Q: What does ML-r2SCAN+rVV10 give for Cs$_{2}$Li$_{2}$HfTe$_{4}$ [No. 21]?
A: The conduction-band effective mass is 0.89 mₑ.